orthorhombic Ga$_2$GeSbAs (Imm2, orthorhombic)
functional: ML-r²SCAN+rVV10
hole effective mass: 0.246 m_0

monoclinic Sr$_4$IrPd (C2/c, monoclinic)
functional: ML-DFT-r2SCAN
predicted band gap: 0.00 eV

Pd on a CdSe(10-10) substrate
functional: ML-DFT-r2SCAN
areal energy density of the interface: 0.49 J/m^2

rhombohedral Na$_2$LiYH$_6$ (R-3m, rhombohedral), interstitial Y
functional: ML-r²SCAN with HSE06 band edges
remark: further charges may be stable
charge-state transition level (0/−1) referenced to the VBM: 3.62 eV